Compound	Symmetry	System	Theory	Result
MgAl₂S₄	Imma, orthorhombic	at T = 300 K	ML-r²SCAN+rVV10	κ_lat without phonon-isotope scattering 16 W m-1 K-1
LiBe4P3	I-4m2	-	ML-r²SCAN	isotropic average of the lattice thermal conductivity tensor at 300 K without isotopic disorder (phonon Boltzmann equation, r2SCAN meta-GGA) 11 W m-1 K-1
K₂Ti₆O₁₃	Cmm2, orthorhombic	-	ML-r²SCAN	isotropic average of the lattice thermal conductivity tensor at 300 K without isotopic disorder (phonon Boltzmann equation, r2SCAN meta-GGA) 2.6 W m-1 K-1
Sr₄P₆N₁₂S	I4̄3m, cubic	at T = 300 K	ML-r²SCAN	κ_lat without phonon-isotope scattering 4 W m-1 K-1
ordered In₀.₁₂₅Ga₀.₈₇₅Sb	F4̄3m, cubic	-	ML-r²SCAN+rVV10	isotropic average of the lattice thermal conductivity tensor at 300 K without isotopic disorder (phonon Boltzmann equation, r2SCAN meta-GGA) 22 W m-1 K-1
CsAlF₄	P2₁/m, monoclinic	-	ML-r²SCAN	isotropic average of the lattice thermal conductivity tensor at 300 K without isotopic disorder (phonon Boltzmann equation, r2SCAN meta-GGA) 2.1 W m-1 K-1
CaTeO₄	I4₁/a, tetragonal	at T = 300 K	ML-r²SCAN	κ_lat without phonon-isotope scattering 4 W m-1 K-1
Ta2Fe4GaAl	P4/mmm	temperature: 300	ML-r²SCAN	isotropic average of the lattice thermal conductivity tensor at 300 K without isotopic disorder (phonon Boltzmann equation, r2SCAN meta-GGA) 30 W m-1 K-1
NaGdPo₂	R3̄m, rhombohedral	at T = 300 K	ML-r²SCAN	κ_lat without phonon-isotope scattering 1.9 W m-1 K-1
CsVSe2	P-1	at 300 K	ML-r²SCAN+rVV10	κ_lat without phonon-isotope scattering 0.9 W m-1 K-1
Li4V6SbP3Se14	P-1	temperature: 300	ML-r²SCAN+rVV10	isotropic average of the lattice thermal conductivity tensor at 300 K without isotopic disorder (phonon Boltzmann equation, r2SCAN meta-GGA) 1.4 W m-1 K-1
Cs₂ZnGeTe₄	C2/c, monoclinic	-	ML-r²SCAN+rVV10	isotropic average of the lattice thermal conductivity tensor at 300 K without isotopic disorder (phonon Boltzmann equation, r2SCAN meta-GGA) 0.31 W m-1 K-1
Sr3B2S6	C2/c	-	ML-r²SCAN+rVV10	isotropic average of the lattice thermal conductivity tensor at 300 K without isotopic disorder (phonon Boltzmann equation, r2SCAN meta-GGA) 1.8 W m-1 K-1
LiSr₂B₅O₁₀	P2₁/m, monoclinic	at T = 300 K	ML-r²SCAN	κ_lat without phonon-isotope scattering 2.7 W m-1 K-1
CsLiZnTe₂	I4̄m2, tetragonal	at T = 300 K	ML-r²SCAN+rVV10	κ_lat without phonon-isotope scattering 1.9 W m-1 K-1
CsAu	I4₁md, tetragonal	-	ML-r²SCAN+rVV10	isotropic average of the lattice thermal conductivity tensor at 300 K without isotopic disorder (phonon Boltzmann equation, r2SCAN meta-GGA) 0.5 W m-1 K-1
SrPtTeO6	P312	-	ML-r²SCAN	isotropic average of the lattice thermal conductivity tensor at 300 K without isotopic disorder (phonon Boltzmann equation, r2SCAN meta-GGA) 11 W m-1 K-1
K₂Al₂Sb₂O₇	C2/c, monoclinic	-	ML-r²SCAN	isotropic average of the lattice thermal conductivity tensor at 300 K without isotopic disorder (phonon Boltzmann equation, r2SCAN meta-GGA) 1.8 W m-1 K-1
BiCu₈Ga₇O₁₆	C2/m, monoclinic	at T = 300 K	ML-r²SCAN+U	κ_lat without phonon-isotope scattering 10 W m-1 K-1
ordered Sn₀.₅Ge₀.₅Te	P6₃mc, hexagonal	at T = 300 K	ML-r²SCAN+rVV10	κ_lat without phonon-isotope scattering 1.9 W m-1 K-1
C₅H₁₃N₃O₃	P1̄, triclinic	-	ML-r²SCAN	isotropic average of the lattice thermal conductivity tensor at 300 K without isotopic disorder (phonon Boltzmann equation, r2SCAN meta-GGA) 1.7 W m-1 K-1
BiAlGeO5	Pbam	at 300 K	ML-r²SCAN+U	κ_lat without phonon-isotope scattering 7 W m-1 K-1
Sr₂₉Sm₂O₃₂	I4/mmm, tetragonal	temperature: 300	ML-r²SCAN	isotropic average of the lattice thermal conductivity tensor at 300 K without isotopic disorder (phonon Boltzmann equation, r2SCAN meta-GGA) 5 W m-1 K-1
BiAlTeS₆	P312, trigonal	-	ML-r²SCAN	isotropic average of the lattice thermal conductivity tensor at 300 K without isotopic disorder (phonon Boltzmann equation, r2SCAN meta-GGA) 2.6 W m-1 K-1